{"formula": "TaCaC₂(20-21)", "sg": "P6₃/mmc, no. 194", "xc": "ML-DFT (r2SCAN)", "surface energy per unit area [J m-2]": 1.23}
{"formula": "KFeI₃O₉", "sg": "P-1, no. 2", "xc": "ML-hybrid DFT (HSE06)", "high-frequency dielectric constant ε∞": 3.53}
{"formula": "SrBiO₃ (011) (P2₁/c) grown on GaAs (100) (F-43m), fit 2", "xc": "ML-r2SCAN+rVV10 with HSE06 band edges", "valence band step from GaAs to SrBiO₃ [eV]": -0.80}
{"formula": "a-TiTaSiOx (Ti:Ta:Si = 63:24:13)", "xc": "ML-r2SCAN+rVV10", "remark": "a learned potential made the glass", "Young modulus [GPa]": 101}
{"formula": "Ag₃NiMg₈S₁₆", "sg": "Fd-3m, no. 227", "xc": "ML-hybrid DFT (HSE06)", "predicted energy band gap [eV]": 0.00}
{"formula": "RhPdCa₂₅S₂₆", "sg": "P-1, no. 2", "case": "neutral S vacancy, in the sulfur-rich limit", "xc": "ML-DFT (r2SCAN)", "energy of formation [eV]": 3.07}
{"formula": "Al₀.₅Dy₀.₅O₁.₀₉N₀.₂₇–GaN interface", "xc": "ML-r2SCAN with hybrid band edges", "remark": "a learned potential made the glass; this method failed a lab check; 4f levels left out", "conduction band step from GaN to Al₀.₅Dy₀.₅O₁.₀₉N₀.₂₇ [eV]": 1.56}
{"formula": "YLuO₃/PbHfO₃ heterojunction, strained to GdScO₃ (001)", "xc": "an ML model of a dielectric-dependent hybrid with spin–orbit coupling", "remark": "this method failed a lab check", "valence band step from PbHfO₃ to YLuO₃ [eV]": -0.17}